Machine-learning estimates, not calculations

According to ML-predicted HSE06, Pt on Si's site next to interstitial H in 4H-SiC in P63mc has a binding energy (positive if they attract) (Pt_Si(0) + H_i(+1) → Pt_Si–H_i(+1)) of 1.07 eV.
At the ML-estimated HSE06 level, a C_{O}-Na_{Hf} pair in baddeleyite-type HfO2 shows a binding energy (positive if they attract) (between neutral defects) of 7.9 eV.
According to ML-HSE06, Sn on B's site next to interstitial H in cubic BAs in F-43m has a binding energy (positive if they attract) (Sn_B(+1) + H_i(+1) → Sn_B–H_i(+2)) of -0.26 eV.
According to surrogate HSE06, Y on O's site next to Zn on Y's site in cubic Y2O3 in Ia-3 has a binding energy (positive if they attract) (Y_O(-1) + Zn_Y(-2) → Y_O–Zn_Y(-3)) of 1.69 eV.